crystal  space group  case  method  remark  result
Mo2O5  C2/c  (20-1) facet  an ML model of the study of adsorption in HSE06+D4 (starting from r2SCAN+rVV10's structures)  -  S adsorption energy (HSE06+D4) -0.21 eV
YGe12Pd5Au  I4/mmm  -  ML-r2SCAN  -  K0 106 GPa
two-layer LiBi2S4 slab  -  -  ML-r2SCAN+rVV10  this method failed a lab check  W_sep 0.367 J m⁻²
β-AlIn0.5Ga0.5O3/β-AlGaO3 on β-Ga2O3(010)  -  -  an ML model of a dielectric-dependent hybrid+SOC  this method failed a lab check  ΔEc (β-AlGaO3 relative to β-AlIn0.5Ga0.5O3) 1.06 eV
Na4SmGe2PO10  P-1  -  ML-r2SCAN  -  K0 72 GPa
Si0.09375Ge0.90625/ZnS0.0625Se0.9375 on Ge(001)  -  -  ML-HSE06+SOC  this method failed a lab check  ΔEc (ZnS0.0625Se0.9375 relative to Si0.09375Ge0.90625) 0.03 eV
Si0.37Zr0.32Ba0.17Ga0.14O1.76 glass  -  -  ML-r2SCAN with HSE06's shift  a learned potential made the glass; this method failed a lab check  estimated optical band gap (Tauc) 5.62 eV
K(110)/Y2SiO5(001) (X2 oxyorthosilicate structure) interface  -  -  ML-r2SCAN+rVV10 with HSE06 band edges  -  n-type Schottky barrier 1.94 eV
Si0.66Ge0.17La0.09P0.08O1.995 glass  -  -  ML-r2SCAN  a learned potential made the glass  DC dielectric constant 5.46
Au/GaAs(110)  -  -  ML-r2SCAN  -  interfacial energy 0.69 J m⁻²
C9H18Br2N6PtS  P-1  -  ML-HSE06  -  estimated band gap 3.68 eV
As0.07Sb0.25Te0.16Se0.52 glass  -  -  ML-r2SCAN+rVV10  a learned potential made the glass  gravimetric density 5.19 g cm⁻³